compound & space group & functional & remark & predicted bandgap energy [eV] \\
\hline
orthorhombic PbPdP$_2$O$_7$ & Pnma & ML-HSE06 & - & 2.93 \\
tetragonal B$_2$NbSbO$_8$ & I$\bar{4}$m2 & ML-HSE06 & - & 3.93 \\
monoclinic RbCuGe & C2/m & ML-HSE06 & - & 0.00 \\
triclinic Rb$_2$Na(O$_2$)$_4$ & P$\bar{1}$ & ML-HSE06 & - & 1.10 \\
orthorhombic Cr$_{12}$H$_{14}$I$_2$S$_4$ & Pccn & ML-HSE06 & - & 2.09 \\
tetragonal Ba$_2$Au$_3$ZnSn$_4$ & P$\bar{4}$m2 & ML-HSE06 & - & 0.00 \\
LaFePdP2 & P4/mmm & ML-HSE06 & - & 0.00 \\
orthorhombic Li$_4$CdN$_3$H$_3$ & Imm2 & ML-HSE06 & - & 2.77 \\
tetragonal Ag$_2$CdSi$_2$P$_4$ & I$\bar{4}$ & ML-HSE06 & - & 1.58 \\
Ti5ON3 & R3m & ML-HSE06 & - & 0.00 \\
triclinic SrCu$_2$SiS$_4$ & P$\bar{1}$ & ML-HSE06 with spin-orbit coupling & - & 2.94 \\
monoclinic TeP$_2$I$_2$O$_3$ & Cm & ML-HSE06 & - & 2.43 \\
orthorhombic CoCr$_2$TeO$_3$ & Imm2 & ML-HSE06 & - & 0.52 \\
monoclinic VN$_4$O$_{12}$ & C2/c & ML-HSE06 & - & 3.17 \\
hexagonal AgBiTeSe & P6$_3$mc & ML-HSE06 & - & 1.07 \\
PbHg2O4 & C2/m & ML-HSE06 & - & 1.10 \\
monoclinic CoV$_2$Se$_4$ & C2/m & ML-HSE06 & - & 0.83 \\
triclinic Cu$_2$B$_2$O$_3$I$_2$ & P1 & ML-DD-r²SCANH with spin-orbit coupling & - & 3.87 \\
triclinic Be$_7$Zn$_{26}$Cd$_3$CoSe$_{37}$ & P1 & ML-HSE06 & - & 2.60 \\
monoclinic NaAuO$_2$ & P2$_1$/c & ML-DD-r²SCANH with spin-orbit coupling & - & 3.76 \\
CaBeO2 & R-3m & ML-GW (G0W0 from r²SCAN) & - & 6.85 \\
cubic Ba$_2$Co$_3$O$_9$ & I23 & ML-HSE06 & - & 1.23 \\
trigonal Y$_3$Te$_2$ & P$\bar{3}$m1 & ML-HSE06 & - & 0.00 \\
hexagonal NaUTe$_2$ & P6$_3$/mmc & ML-HSE06 & - & 0.91 \\
orthorhombic Cs$_6$Nb$_2$MoAt$_3$Br$_{10}$Cl$_5$ & Pna2$_1$ & ML-HSE06 & - & 1.44 \\
monoclinic Li$_2$CuS$_2$ & C2/m & ML-HSE06 & - & 1.06 \\
orthorhombic Mg$_2$Sc$_3$Be$_3$Tl$_3$Te$_{11}$ & Pnma & ML-G0W0 with spin-orbit coupling & - & 1.61 \\
In3Sb3Ir10Pt5 & P4/mmm & ML-HSE06 & - & 0.00 \\
triclinic Li$_3$GaF$_6$ & P1 & ML-HSE06 & - & 9.32 \\
orthorhombic KAgZnP$_2$O$_7$ & C222$_1$ & ML-HSE06 & - & 4.50 \\
Ba2Ga5Sn3 & P-4m2 & ML-HSE06 & - & 0.00 \\
NdBTe3 & Pmma & ML-HSE06 & 4f levels left out & 0.27 \\